HfTiOs2 in Fm-3m, (211) surface; ML-r2SCAN; work function Φ 3.74 eV
C₁₅H₁₉NO₅ in P1̄; ML-DD-r2SCANH with spin-orbit coupling; estimated bandgap energy 5.43 eV
Sr₂ZrO₄ (1 0 1) surface in Pbam, from the bulk band edges; ML-HSE06; IP 5.08 eV
RbLaMo₂O₈ in P4/nnc; ML-r2SCAN; hole eff. mass 4.1 m0
Zr₀.₄₂Ti₀.₃₉Bi₀.₁₉O₁.₉₀₅ glass; ML-r2SCAN with HSE06's shift (remark: a learned potential made the glass; this method failed a lab check); estimated Tauc gap 3.96 eV
1L-SnS contacted by ZrC(100); ML-r2SCAN+rVV10 with HSE06 band edges (remark: this method failed a lab check); Schottky barrier to the conduction band 1.19 eV
La12Ga5Al in Immm; ML-HSE06; estimated bandgap energy 0.00 eV
Hf8In4Ga5Fe in P-3m1; ML-PBEsol; room-temperature resistivity 69 μΩ cm
CaSnO3 in R-3, interstitial Ca, in the growth that favours it most; ML-r2SCAN with HSE06 band edges (remark: further charges may be stable); defect formation energy at mid-gap 1.24 eV
AgLuS₂ (101̄4) surface in R3̄m; ML-r2SCAN; IP 5.51 eV
CsCa₂Br₅ (1 0 3) surface in I4/mcm; ML-r2SCAN+rVV10; γ_surf 0.28 J/m2
As₂Se₃O₁₂ in P2₁/c; ML-r2SCAN+rVV10; hole eff. mass 5.7 m0